ML-r2SCAN predicts that NiZnAl$_2$ (R$\bar{3}$m, No. 166) has a visible light transmittance of a 10 nm film of 16.7 %.
ML-r2SCAN gives I$_2$O$_2$(SO$_3$) (P1, No. 1) a sound velocity v$_T$ (shear mode) of 1.82 km/s.
ML-r2SCAN gives Ba2Cu3BiGe4 (P-4m2) a spectral reflectance R(λ) at 633 nm of 51.0 %.
ML-r2SCAN gives Ag$_2$CoZrO$_4$ (I$\bar{4}$, No. 82) an elastic modulus c$_{13}$ of 106 GPa.
ML-r2SCAN with HSE06 band edges predicts that tin at the bismuth position ($\mathrm{Sn_{Bi}}$) in Bi$_3$In$_5$S$_{12}$ (C2/m, No. 12) (in the growth limit that most favours this defect) (remark: further charges may be stable) has a formation energy E$_f$ of the defect with charge -1 for a Fermi level at the top of the valence band of 1.55 eV.
ML-r2SCAN+rVV10 predicts that BiAuTe (P3m1, No. 156) has a figure of merit ρλ along the optimal transport axis of 14.0 ×10⁻¹⁶ Ω m².
ML-r2SCAN gives Mg2Ni6H13 (P4332) a total magnetic moment per atom of 0.001 μB per atom.
ML-r2SCAN gives Ba$_4$Zn$_9$Bi$_2$Pd$_3$Pb$_2$ (C2/m, No. 12) a C$_{abs}$/V of a small sphere in water (400–700 nm) of 16.8 μm²/μm³.